These calculated values have been blurred a little, so none is exact.

Evaluating the E(-/0) - E_VBM for the Hf-N pair (HfAl–NO) in corundum (Al2O3) with approximate HSE gives about 7.22 eV.
Entry for the C-H pair (C_N–H_i) in sinoite (Si2N2O): approximate HSE binding energy of the complex (> 0 is attractive) for neutral pair from neutral constituents = about 4.57 eV.
Note that the approximate r²SCAN energy change on moving from the main interface site to an interstitial site in the interface for H as an interstitial at the interface of Ge on Si(111) (1.95×10¹⁴ per cm²) is 0.0 eV.
For reference, the approximate PBE0 binding energy of the complex (> 0 is attractive) for O_N^+ + V_N^+ → (O_N-V_N)^2+ for the O-vacancy pair (ON–VN) in c-BN (remark: O_N–v_N can rearrange into a lower defect; v_N can rearrange into a lower defect) is about -0.8 eV.
Result for the B-H pair (B_Ga–H_i) in GaAs, approximate HSE level, binding energy of the complex (> 0 is attractive) for B_Ga^0 + H_i^- → (B_Ga-H_i)^-: about 1.53 eV.
In the case of the Nb-vacancy pair (NbSn–VO) in rutile SnO2 (P4_2/mnm), the lowest calculated energy vs. the NN pair (charge +3, separation 4.83 Å) from approximate r²SCAN is about -0.17 eV.
For Nb3Ir on top of Ge(110) (remark: this method failed its lab check), the approximate r²SCAN with HSE06 band edges Schottky barrier Φp is -0.75 eV.
